Machine-learning estimates, not calculations

ML-predicted r2SCAN+rVV10 run on magnesium (0001) (P6₃/mmc) grown on MnIr (112) (P4/mmm) finished: work of separation per unit area = 2.97 J/m^2
ML-predicted r2SCAN+rVV10 run on CoGa₃ (111) (P4₂/mnm) grown on boron (101̄1) (R3̄m) (remark: this method failed a lab check: work of separation) finished: work of separation per unit area = 2.82 J/m^2
ML-predicted r2SCAN+rVV10 run on zirconium monogermanide (010) (Pnma) grown on Ti₂AlC (0001) (P6₃/mmc) finished: work of separation per unit area = 3.46 J/m^2
ML-predicted r2SCAN+rVV10 run on PtSn₂ (110) (Fm3̄m) grown on Sr₃BiN (110) (Pm3̄m) (remark: this method failed a lab check: work of separation) finished: work of separation per unit area = 0.9 J/m^2
ML-predicted r2SCAN+rVV10 run on ZrRh₃ (110) (Pm3̄m) grown on KHoS₂ (101̄4) (R3̄m) (remark: this method failed a lab check: work of separation) finished: work of separation per unit area = 1.86 J/m^2
ML-predicted r2SCAN+rVV10 run on magnesium fluoride (101) (P4₂/mnm) grown on BaMg₂As₂ (101̄1) (P3̄m1) finished: work of separation per unit area = 0.6 J/m^2
ML-predicted r2SCAN+rVV10 run on zirconium (101̄1) (P6₃/mmc) grown on copper antimony disulfide (001) (Pnma) (remark: this method failed a lab check: work of separation) finished: work of separation per unit area = 3.86 J/m^2
ML-predicted r2SCAN+rVV10 run on rhenium (0001) bonded to Ti-ended 211 MAX-type Ti₂AlN (0001) (remark: this method has passed no lab check, and failed one on pairs that react) finished: interface separation energy = 5.55 J/m^2
ML-predicted r2SCAN+rVV10 run on cadmium selenide (100) (F4̄3m) grown on gadolinium niobate (110) (C2/c) finished: work of separation per unit area = 0.74 J/m^2
ML-predicted r2SCAN+rVV10 run on Fm-3m Co2FeAl(111) on I4/mmm SnF4(001) (remark: this method failed a lab check: work of separation) finished: work of separation per unit area = 1.17 J/m^2
ML-predicted r2SCAN+rVV10 run on YbHg (110) (Pm3̄m) grown on Ba₂OTe (001) (P4/nmm) (remark: this method failed a lab check: work of separation) finished: work of separation per unit area = 0.71 J/m^2
ML-predicted r2SCAN+rVV10 run on hafnium carbide (100) (Fm3̄m) grown on BaMg₂As₂ (0001) (P3̄m1) (remark: this method failed a lab check: work of separation) finished: work of separation per unit area = 0.86 J/m^2
ML-predicted r2SCAN+rVV10 run on dinickel boride (101) (I4/mcm) grown on PrCuS₂ (001) (P2₁/c) (remark: this method failed a lab check: work of separation) finished: work of separation per unit area = 1.8 J/m^2
ML-predicted r2SCAN+rVV10 run on Ru₅Si₃ (110) (Pbam) grown on Mg₂NF (101) (I4₁/amd) (remark: this method failed a lab check: work of separation) finished: work of separation per unit area = 1.64 J/m^2
ML-predicted r2SCAN+rVV10 run on ruthenium aluminide (100) (Pm3̄m) grown on magnesium germanium phosphide (101) (I4̄2d) (remark: this method failed a lab check: work of separation) finished: work of separation per unit area = 4.48 J/m^2
ML-predicted r2SCAN+rVV10 run on magnesium antimonide (101̄1) (P3̄m1) grown on barium hydride chloride (101) (P4/nmm) finished: work of separation per unit area = 0.68 J/m^2